Machine-learning estimates for real and hypothetical materials:

Formula; Symmetry; Case; Functional; Remark; Result
LiCl·H2O; Cmcm; interstitial Cl; ML-r2SCAN with HSE06 band edges; further charges may be stable; acceptor level (0/-1) above Ev 2.63 eV
Al3La gate on a-SiO2; -; -; ML-r²SCAN; a learned potential made the glass; work of adhesion Wad for rigid separation 1.49 J/m2
InZnYS4; Imma, #74; In/Y site exchange, charge: 0; ML-r²SCAN; -; antisite pair formation energy (nearby sites) -0.27 eV
(112) GaPt5Ni6 surface; Immm, #71; -; ML-RPBE; -; ΔE_CO* (RPBE) -1.54 eV
CoCr2ScSe6; P-31c, #163; -; ML-r²SCAN; -; K0 73 GPa
(10-10) SnPd3 surface; P63/mmc, #194; -; ML-RPBE; -; ΔE_HCOO* (RPBE) -0.39 eV
W(110) on SrMoO4(112) (scheelite structure); -; -; ML-r2SCAN+rVV10; this method failed a lab check; ideal work of separation (W_sep) 1.35 J/m2
barium stannate–sodium niobate heterointerface on a (001) PrScO3 substrate; -; -; an ML model of a dielectric-dependent hybrid + spin-orbit coupling; this method failed a lab check; VBO (BaSnO3 − NaNbO3) -0.65 eV
F-43m NiMnSb(110) on Pm-3m SrTiO3(100), fit 2; -; -; ML-r2SCAN+rVV10; this method failed a lab check; separation work 1.13 J/m2
(110) VRhSb2 surface; P21/m, #11; -; ML-r2SCAN+rVV10; -; surface formation energy 1.22 J/m2
Cr3AlC2; P63/mmc; (10-10) surface; ML-RPBE; -; ΔE_OH* (RPBE) -0.84 eV
PtTi3N2; P63/mmc; (20-21) surface; ML-r²SCAN; -; work function Φ 3.62 eV
amorphous Pb-B-O-N (cation ratio Pb:B = 74:26, N/(N+O) = 0.9); -; -; ML-r2SCAN+rVV10; a learned potential made the glass; Young's modulus E 36.6 GPa
Co in Ru at 550 K; -; -; ML-r²SCAN; -; GB segregation free energy -0.33 eV
bct indium (101)/cubic Cu3VS4 (110) contact; -; -; ML-r2SCAN+rVV10 with HSE06 band edges; this method failed a lab check; electron barrier height 0.86 eV
trigonal zirconium disulfide (0001)/rhombohedral yttrium iodide (0001) heterojunction; -; -; ML-r2SCAN+rVV10 with HSE06 band edges; -; VBO (ZrS2 − YI3) -0.10 eV